Estimated by a model fitted to DFT

sapphire (Al2O3), carbon in place of one aluminum atom next to a Be_i interstitial | ML-HSE06 | pair binding energy at total charge -2: 4.83 eV
monoclinic ZrO2 (P21/c), Fe on Zr's site next to N on O's site | surrogate HSE06 | fixed-charge binding energy for Fe_Zr(-1) + N_O(+4) → Fe_Zr–N_O(+3): 1.95 eV
monoclinic HfO2, W on Hf's site next to interstitial Fe | ML-estimated HSE06 | binding energy evaluated at the conduction band's bottom: 0.75 eV
silicon, substitutional P on the Si sublattice paired with interstitial Cr | ML-predicted HSE06 | binding energy evaluated at the valence band's top: -0.44 eV
wurtzite GaN (P63mc), nearest-neighbour pair of Sn at a site normally held by Ga and substitutional Y on the Ga site | surrogate HSE06 | pair binding energy (Sn_Ga(+1) + Y_Ga(0) → Sn_Ga–Y_Ga(+1)): -0.03 eV
4H-SiC, first-neighbour pair formed by Re substituting for Si and one B atom in place of a host Si atom | ML-predicted HSE06 | binding energy of the +1 complex: 1.07 eV
alpha-Ge, nearest-neighbor pair of antimony replacing a germanium atom and a carbon atom occupying a germanium site | estimated HSE06 | pair binding energy (C_Ge(0) + Sb_Ge(+1) + 2 e⁻ → C_Ge–Sb_Ge(-1)): 0.13 eV